Calculated results with some random noise added

At the approximate HSE06 level, the carbon-boron pair (C_Si–B_Si) in 4H-SiC (space group P6_3mc) shows a pairing energy (neutral defects, positive = bound) of 0.76 eV.
According to approximate HSE06, the magnesium-indium pair (Mg_Hf–In_Hf) in monoclinic HfO2 (space group P2_1/c) (remark: the host may rearrange around In_Hf–Mg_Hf(0)) has a pairing energy (neutral defects, positive = bound) of 0.6 eV.
At the approximate HSE06 level, the silicon-silicon pair (Si_Ga–Si_As) in zinc-blende GaAs (space group F-43m) shows a pairing energy (Fermi energy at the valence band edge, positive = bound) of 0.83 eV.